ML-r2SCAN+rVV10 gives amorphous SrO-La₂O₃-ZrO₂ (28 mol% ZrO₂ and 22 mol% La₂O₃, balance SrO) (remark: a learned potential made the glass) a formation energy per atom of -3.5 eV/atom. ML-r2SCAN+rVV10 gives amorphous B41Si33Al26 oxide (remark: a learned potential made the glass) a formation energy per atom of -2.8 eV/atom. ML-r2SCAN+rVV10 gives amorphous Ti₀.₉₃Si₀.₀₇OxNy (N/(N+O) = 0.39) (remark: a learned potential made the glass) a formation energy per atom of -2.5 eV/atom. ML-r2SCAN+rVV10 gives amorphous Sb9Te65Se26 (remark: a learned potential made the glass) a formation energy per atom of 0.1 eV/atom. ML-r2SCAN+rVV10 predicts that amorphous As₃₀Ge₁₇S₂₄Se₂₉ (remark: a learned potential made the glass) has a formation energy per atom of -0.1 eV/atom. ML-r2SCAN+rVV10 predicts that amorphous HfO₂-SiO₂-BaO-Al₂O₃ (27 mol% SiO₂, 25.9 mol% BaO and 8.1 mol% Al₂O₃, balance HfO₂) (remark: a learned potential made the glass) has a formation energy per atom of -3.4 eV/atom. ML-r2SCAN+rVV10 gives amorphous Se₆₂Te₃₈ (remark: a learned potential made the glass) a formation energy per atom of 0.1 eV/atom. ML-r2SCAN+rVV10 gives amorphous B59Sc41 oxide (remark: a learned potential made the glass) a formation energy per atom of -3.1 eV/atom. ML-r2SCAN+rVV10 predicts that amorphous Ta₀.₅₂La₀.₄₈OxNy (N/(N+O) = 0.05) (remark: a learned potential made the glass) has a formation energy per atom of -3.4 eV/atom. ML-r2SCAN+rVV10 gives amorphous Al₂O₃-PbO (39.9 mol% Al₂O₃, balance PbO) (remark: a learned potential made the glass) a formation energy per atom of -2.4 eV/atom. ML-r2SCAN+rVV10 gives amorphous Zr₀.₅Si₀.₄₃Hf₀.₀₇O₂ (remark: a learned potential made the glass) a formation energy per atom of -3.3 eV/atom. ML-r2SCAN+rVV10 predicts that amorphous As₁₁S₁₅Se₇₄ (remark: a learned potential made the glass) has a formation energy per atom of 0.1 eV/atom. ML-r2SCAN+rVV10 gives amorphous ZnO-In₂O₃-ZrO₂-SnO₂ (11.8 mol% ZrO₂, 7.5 mol% SnO₂ and 7 mol% In₂O₃, balance ZnO) (remark: a learned potential made the glass) a formation energy per atom of -1.9 eV/atom. ML-r2SCAN+rVV10 gives amorphous Si83C15N2 at 2.448 g/cm³ (remark: a learned potential made the glass) a formation energy per atom of 0.2 eV/atom. ML-r2SCAN+rVV10 predicts that amorphous In₂₈Sb₁₉Te₅₃ (remark: a learned potential made the glass) has a formation energy per atom of -0.2 eV/atom. ML-r2SCAN+rVV10 predicts that amorphous ZrO₂-HfO₂-MgO (31 mol% HfO₂ and 21 mol% MgO, balance ZrO₂) (remark: a learned potential made the glass) has a formation energy per atom of -3.6 eV/atom.